Estimates for ideal, clean interfaces

Zr5Si3(10-10) covered by ZrSi2(021)
functional: ML-estimated r2SCAN+rVV10
work of separation: 3.32 J/m²

Ti5Al2C3(0001) covered by Au(100)
functional: ML-estimated r2SCAN+rVV10
work of separation: 4.37 J/m²

MoP(0001) covered by Cr3C2(100)
functional: ML-estimated r2SCAN+rVV10
work of separation: 5.35 J/m²

PtSi(011) covered by Ti2O3(01-12)
functional: ML-estimated r2SCAN+rVV10
work of separation: 1.56 J/m²